Mg10Zn5In14Ag21Sb10 [I4/mmm], (114) slab | an ML model of the study of adsorption in HSE06+D4 (starting from r2SCAN+rVV10's structures) | HSE06-D4 adsorption energy of HCOO: -2.30 eV
amorphous SiO2/HfO2 with an oxide layer of 75% Ac and 25% Sc | ML-DFT-r2SCAN (remark: a learned potential made the glass; this method failed a lab check; the HfO2 is largely crystalline) | ΔVt: -0.518 V
Hg3GaAlSe6 [R3], Al vacancy, in the growth that favours it most | ML-r2SCAN with HSE06 band edges (remark: further charges may be stable) | defect formation energy E^f for a mid-gap Fermi level: 1.40 eV
VMo36Pd18 [P-3] | ML-DFT-r2SCAN | predicted band-gap energy: 0.00 eV
MgAlGaTe4 [P-1], (100) slab | ML-RPBE | adsorption energy of atomic hydrogen at the GGA-RPBE level: 1.15 eV
RhSbS4 [C2/m], at 300 K | ML-r2SCAN+rVV10 | isotopically pure lattice thermal conductivity: 28.1 W/mK
C6H5N2O6Rb [P2_1/c] | ML-DFT-r2SCAN | compression modulus: 17.8 GPa
amorphous Al15Zn11Te74 | ML-r2SCAN with HSE06's shift (remark: a learned potential made the glass; this method failed a lab check) | predicted Tauc gap: 0.82 eV